According to ML-HSE06 + SOC, ZnS0.6875Te0.3125/Ge on In0.25Ga0.75As(001) (remark: this method failed a lab check) has a barrier height for electrons going from ZnS0.6875Te0.3125 to Ge of -0.28 eV.
At the ML-HSE06 level, Ga2RaTe4(310) [I422] (from the bulk band edges) shows an ionization potential (IP) of 5.39 eV.
According to ML-r2SCAN, the Ni/AlN(10-10) interface has an interfacial energy per unit area (γ_int) of 2.74 J/m².
At the ML-r²SCAN+rVV10 with HSE06 band edges level, the point defect Te(Zn) in ordered Cd0.2Zn0.8Te [I-4] (growth conditions giving the lowest defect formation energy) (remark: further charges may be stable) shows a formation energy with the Fermi level at midgap of 1.79 eV.
At the ML-r²SCAN with hybrid band edges level, amorphous Dy0.8B0.2O1.5 on a 4H-SiC substrate (remark: a learned potential made the glass; this method failed a lab check; 4f levels left out) shows a conduction-edge offset (Dy0.8B0.2O1.5 minus 4H-SiC) of 0.37 eV.
According to ML-r2SCAN, Ag2IrO4 [C2/m] has an elastic shear modulus of 33.2 GPa.
At the ML-r²SCAN with HSE06's shift level, Se89Zr11 glass (remark: a learned potential made the glass; this method failed a lab check) shows a predicted Tauc gap energy E_T of 1.41 eV.
According to ML-r²SCAN+rVV10, a tetragonal NaMgAs(101)/monoclinic As2Te3(001) junction (remark: this method failed a lab check) has an ideal work of separation of 0.56 J/m².
According to ML-r²SCAN+rVV10 with HSE06 band edges, the point defect P(Se) in Se9Si4 [Pca2_1] (remark: further charges may be stable) has a transition level ε(0/-) measured from the VBM of 1.44 eV.
At the ML-r²SCAN+rVV10 with HSE06 band edges level, the single-layer MoS2/Cr(100) interface (remark: this method failed a lab check) shows an E_c − E_F at the interface of 0.99 eV.
According to ML-r2SCAN, X1-gadolinium oxyorthosilicate(010) has a surface energy per unit area of 0.96 J/m².
At the ML-r²SCAN with HSE06's shift level, Nb2O5-TiO2-SiO2-Al2O3 glass (18.5 mol% TiO2, 13.4 mol% SiO2 and 5 mol% Al2O3, balance Nb2O5) (remark: a learned potential made the glass; this method failed a lab check) shows a predicted Tauc gap energy E_T of 4.20 eV.
At the ML-r²SCAN+rVV10 level, the single-layer MoSi2N4/PdBi2 interface shows an energy per unit area to separate the interface into unrelaxed slabs of 0.31 J/m².
At the ML-HSE06 level, the point defect Lu(Al) in AlO6ScTe [P-31c] (remark: further charges may be stable) shows a transition level ε(0/-) measured from the VBM of 5.03 eV.
According to ML-r2SCAN, Se8PdAu5 [I-4] has a formation energy from the elements of -0.04 eV per atom.
According to ML-HSE06, Ba2NaO6Re [P-1] has a predicted energy band gap of 3.42 eV.
At the ML-r²SCAN+rVV10 with HSE06 band edges level, a Pd(111) coating on HfGeO4(001) shows an E_c − E_F at the interface of 2.34 eV.
At the ML-r2SCAN level, the Mo3Ga/Ge(100) interface shows an interfacial energy per unit area (γ_int) of 1.40 J/m².
According to ML-HSE06, BiCrLa4O14Sb2 [Imma] has a predicted energy band gap of 3.19 eV.
At the ML-r²SCAN+rVV10 level, the single-layer PtS2/Ir(100) interface shows an energy per unit area to separate the interface into unrelaxed slabs of 2.19 J/m².
At the ML-r²SCAN+rVV10 level, PbLa2I2 [P-3m1] shows a hole effective mass m_p* of 1.27 m_0.
At the ML-HSE06 level, the (0001) surface of Li3CaCuS3 [R3m] (from the bulk band edges) shows an ionization potential (IP) of 4.21 eV.
At the ML-r2SCAN level, AgCa6In3 [P2_1/m] shows a Drude plasma frequency of 1.82 eV.
At the ML model of a learned potential level, Se80Te13Si4Ga3 glass shows a mass density (ρ) of 4.29 g/cm3.